A fitted model's guesses:

We ran ML-hybrid DFT (HSE06) on Be on B's site in CsTaB2O6 (Pmn21) (remark: further charges may be stable) and found that its (0/−1) acceptor level above the valence band is 1.08 eV. We ran ML-r²SCAN with HSE06 band edges on a Ti_Ta center in AlTaO4 (C2/m) (remark: further charges may be stable) and found that its (0/−1) acceptor level above the valence band is 1.33 eV. We ran ML-hybrid DFT (HSE06) on a Ga_Sc center in LiScO2 (R-3m) (remark: further charges may be stable) and found that its (0/−1) acceptor level above the valence band is 5.16 eV. When N on O's site in Ca2HfO3 (P63/mmc) is calculated with ML-r²SCAN with HSE06 band edges (remark: further charges may be stable), the (0/−1) acceptor level above the valence band is 0.06 eV. When a Mn_Li center in LiPrO2 (P2_1/c) is calculated with ML-hybrid DFT (HSE06) (remark: further charges may be stable; 4f levels left out), the (0/−1) acceptor level above the valence band is 4.33 eV. We ran ML-r²SCAN+rVV10 with HSE06 band edges on Cl on S's site in Nb2S9 (P-1) (remark: further charges may be stable) and found that its (0/−1) acceptor level above the valence band is 0.56 eV. When a v_Gd center in Gd2Te2Se (R-3m) is calculated with ML-r²SCAN with HSE06 band edges (remark: further charges may be stable), the (0/−1) acceptor level above the valence band is 0.27 eV. When a v_Hg center in Rb6Ti3ZnHg5S15 (Fddd) is calculated with ML-r²SCAN+rVV10 with HSE06 band edges (remark: further charges may be stable), the (0/−1) acceptor level above the valence band is 1.10 eV. We ran ML-DD-RSH-CAM on a C_P center in ordered AlAs0.5P0.5 (P-4m2) (remark: further charges may be stable) and found that its (0/−1) acceptor level above the valence band is 0.06 eV. When N on O's site in Si2ON2 (I4/mmm) is calculated with ML-hybrid DFT (HSE06) (remark: further charges may be stable), the (0/−1) acceptor level above the valence band is 1.99 eV. We ran ML-DD-RSH-CAM on Cu on N's site in BN (F-43m) (remark: further charges may be stable) and found that its (0/−1) acceptor level above the valence band is 4.06 eV. When a N_O center in Al2Sn(BO3)2F2 (I4_1/amd) is calculated with ML-hybrid DFT (HSE06) (remark: further charges may be stable), the (0/−1) acceptor level above the valence band is 1.89 eV.